Surrogate-model predictions

wurtzite gallium mononitride, defect pair of Li in an interstitial position and Cl substituting for N by estimated HSE06 → binding energy E_b (positive = bound) for E_F at the VBM -0.85 eV